Estimates, from a fitted model

# ML-estimated Debye temperature θ_D [K]; ML-estimated formation enthalpy [eV/at.]; ML-estimated melting point T_m [K]; ML-estimated Young modulus [gigapascals]
TaSe0.19S1.81 242 -1.2 1604 86
TiRuBi (space group P-62m) 234 -0.31 1465 120
Al0.97Sb0.03 418 -0.05 906 81
Ba0.93Ca0.07MgPF 355 -2.2 1569 83
Ta5Ga2Ge 312 -0.33 2117 254
Hf0.2Se0.8 186 -0.9 1224 46.4
NaGdFe2O5 460 -2.4 1738 165
Ni6PdTe 323 -0.11 1431 159
Pb1.9Bi0.1Pd 156 -0.26 760 59
KP2 244 -0.47 868 23.0
Ba2Ni3P2O2 (space group I4/mmm) 298 -1.5 1599 109
Zn9Si3Sb6As4 276 -0.15 989 86
Ti3N 497 -1.1 2166 216
NaTaSe2 (space group R-3m) 274 -1.1 1631 102
Si0.17Ba0.83Pd3P 220 -0.8 1418 103
LuMgPd4 (space group F-43m) 264 -0.76 1631 140